Learned estimates of DFT results for possibly hypothetical materials (not calculations).

With ML-DFT-r2SCAN, we obtain for tetragonal RhRuYGe$_2$ (I$\bar{4}$m2, #119) a compression modulus of 147 GPa.
With ML-DFT-r2SCAN, we obtain for the (001) surface of Y4ZnTe5 (I4/mmm) a CO adsorption energy using the regularized-restored SCAN (r²SCAN) functional of -0.67 eV.